Learned estimates of DFT results for possibly hypothetical materials (not simulated directly):

With ML-r2SCAN meta-GGA, we obtain for W3Cu2Y8NaSe9 (P63/m, hexagonal) an elastic stiffness constant C11 of 118 GPa. Calculations on the Fm-3m SrF2(110)/R3c ZnSnO3(11-20) interface with ML-r2SCAN+rVV10 yield a minimum atom–atom distance between film and substrate of 2.0 Å. Calculations on bismuth indate (Pnma, orthorhombic) (at 300 K) with ML-r2SCAN meta-GGA yield a lattice component of thermal diffusivity of 1.0 mm²/s. Calculations on Hf3Cu4 (I4/mmm) with ML-r2SCAN meta-GGA yield a luminous transmittance T_lum for a 10 nm thin film of 20 %. With ML-r2SCAN meta-GGA, we obtain for BaV8O21 (P31c) a largest ωLO among the polar modes of 1066 cm⁻¹. Calculations on yttrium disulfide (P-1, triclinic) with ML-r2SCAN meta-GGA yield an average volume per atom of 23 Å³ per atom. With ML-r2SCAN meta-GGA, we obtain for Be4MgSc3 (I4/mmm, tetragonal) a mean acoustic wave velocity of 5.5 km/s. With ML-r2SCAN+rVV10, we obtain for the Fm-3m Al(100)/Pm-3m BaSnO3(100) interface, fit 3 a minimum atom–atom distance between film and substrate of 1.8 Å.